Estimates, from a fitted model

For each compound: ML-estimated c lattice parameter [nm]; ML-estimated volume per atom [Å³]; ML-estimated ΔH_f [eV/atom]; ML-estimated Debye temperature Θ_D [K]
AgFeP [P4/nmm]: 0.67 14.29 -0.18 333
trigonal Ca3NbGa3(TiS7)2 [P321]: 0.74 21.4 -1.45 296
rhombohedral SrInNi5 [R-3m]: 1.05 15.30 -0.19 304
hexagonal Sr3HoB3O9 [P63cm]: 1.02 12.84 -3.28 431
tetragonal Ag2EuSn2 [I4/mmm]: 1.23 24.5 -0.38 166
hexagonal Ti2Er0.69Sn0.31C [P63/mmc]: 1.16 15.93 -0.71 448
TbGa10.5Cu1.5 [I4/mmm]: 0.95 17.42 -0.24 301
Ba2NaNdTi4O12 [I4/mcm]: 1.32 12.38 -3.36 491
tetragonal Ca2Pb3 [I-4m2]: 0.71 30.2 -0.52 148
tetragonal SmGa0.95Ru0.05AsO0.8F0.2 [P4/nmm]: 1.17 18.84 -2.03 280
tetragonal Sr4Sm2Cu2O9 [P-4n2]: 0.70 14.41 -2.77 398
tetragonal Gd26Ru8Sn9 [P4/mbm]: 0.62 26.1 -0.63 196
tetragonal TbTiSb [I4/mmm]: 1.26 23.3 -0.87 251
rhombohedral ZnInPO [R-3m]: 2.60 17.64 -1.03 321
trigonal As2MgO6 [P-31m]: 0.453 9.90 -1.90 621
trigonal Ba0.59Eu0.41Al2Si2 [P-3m1]: 1.01 23.0 -0.41 347